Calculated results with some random noise added

We ran approximate HSE06 on one S atom in place of a host Si atom paired with one O atom in an interstitial position at nearest-neighbour distance in silicon and found that its energy lowering upon pairing, S_Si(+2) + O_i(0) → S_Si–O_i(+2) is 0.04 eV.
We ran approximate HSE06 on Cu on Ga's site next to Zn on Ga's site in zinc-blende GaAs (space group F-43m) and found that its binding energy (positive if they attract) (Cu_Ga(0) + Zn_Ga(-1) → Cu_Ga–Zn_Ga(-1)) is 0.17 eV.
When a complex of a C_O substitution and fluorine replacing an oxygen atom in cubic In2O3 is calculated with approximate HSE06 (remark: C_O–F_O(+7) may not be converged; C_O(+6) may not be converged), the binding energy with the Fermi level at the host's own trapped hole's level is -1.89 eV.
When Nb on the W sublattice paired with the V_W defect at nearest-neighbour distance in bulk 2H-WSe2 is calculated with approximate HSE06, the fixed-charge binding energy (q = 0) is 0.1 eV.
When one C atom in place of a host O atom and S on the O sublattice on neighbouring sites in monoclinic HfO2 is calculated with approximate HSE06 (remark: a level of C_O–S_O may be missing), the complex binding energy, C_O(+1) + S_O(0) → C_O–S_O(+1) is 1.85 eV.
We ran approximate HSE06 on Cl on O's site next to Na on Zn's site in wurtzite ZnO (space group P63mc) (remark: a level of Na_Zn may be missing) and found that its binding energy (Fermi level at the valence band's top) is 0.54 eV.
We ran approximate HSE06 on Ga on Si's site next to Si on C's site in 4H-SiC (space group P63mc) (remark: Ga_Si–Si_C can rearrange into a lower defect) and found that its binding energy of the neutral pair is 1.23 eV.
When Ge on La's site next to interstitial O in hexagonal La2O3 is calculated with approximate HSE06, the fixed-charge binding energy for Ge_La(+1) + O_i(0) → Ge_La–O_i(+1) is 0.01 eV.
When the Mg_Al-H_i complex in sapphire (Al2O3) is calculated with approximate HSE06, the association energy for Mg_Al(-1) + H_i(-1) → Mg_Al–H_i(-2) is -0.26 eV.
We ran approximate HSE06 on an empty O lattice site immediately neighbouring one Sb atom in place of a host Sn atom in rutile SnO2 and found that its binding energy evaluated at mid-gap is -1.14 eV.
We ran approximate HSE06 on Zn occupying one Al site and Zn occupying one Al site on neighbouring sites in wurtzite AlN and found that its binding energy associated with Zn_Al(0) + Zn_Al(+1) → Zn_Al–Zn_Al(+1) is -0.39 eV.
When a complex of one Fe atom in place of a host Ga atom and a single Li atom replacing Ga at nearest-neighbour separation in wurtzite GaN is calculated with approximate HSE06, the defect-pair binding energy for Fe_Ga(0) + Li_Ga(+1) → Fe_Ga–Li_Ga(+1) is 0.06 eV.
When Al on Hf's site next to Sr on Hf's site in HfZrO4 (space group Pc) (an ordered alloy) is calculated with approximate HSE06 (remark: the host may rearrange around Al_Hf–Sr_Hf(0)), the binding energy (positive if they attract) (between neutral defects) is 1.26 eV.
We ran approximate HSE06 on the Si_Sc-V_Sc complex in bixbyite Sc2O3 and found that its energy released by the reaction Si_Sc(+1) + v_Sc(-3) → Si_Sc–v_Sc(-2) is 1.13 eV.